Estimated by a model fitted to DFT

Crystal; Method; Remark; Ideal work of separation [J m-2]
cubic Ir₃Ge₇ (100) on a cubic UO₃ (100) substrate; ML-predicted r²SCAN+rVV10; this method failed a lab check: work of separation; 1.3